Approximate values from a learned model for real and hypothetical materials (not calculations)

[ML-r²SCAN+rVV10 with HSE06 band edges] TiC(100)/single-layer SnSe2 junction (remark: this method failed a lab check): ΦBn = 0.08 eV
[ML-r²SCAN+rVV10 with HSE06 band edges] PdTe2/single-layer BiOCl junction (remark: this method failed a lab check): ΦBn = 0.11 eV
[ML-r²SCAN+rVV10 with HSE06 band edges] Pt(111)/single-layer BiOBr junction (remark: this method failed a lab check): ΦBn = 0.19 eV
[ML-r²SCAN+rVV10 with HSE06 band edges] NiSi2(111)/single-layer PdS2 junction (remark: this method failed a lab check): ΦBn = 0.69 eV
[ML-r²SCAN+rVV10 with HSE06 band edges] NiTe2/single-layer GaSe junction (remark: this method failed a lab check): ΦBn = 1.18 eV
[ML-r²SCAN+rVV10 with HSE06 band edges] NbC(100)/single-layer BiOBr junction (remark: this method failed a lab check): ΦBn = -0.55 eV
[ML-r²SCAN+rVV10 with HSE06 band edges] Al(111)/single-layer MoSSe (Se side down) junction (remark: this method failed a lab check): ΦBn = 0.68 eV
[ML-r²SCAN+rVV10 with HSE06 band edges] monolayer GeS on Au(111) (remark: this method failed a lab check): ΦBn = 1.27 eV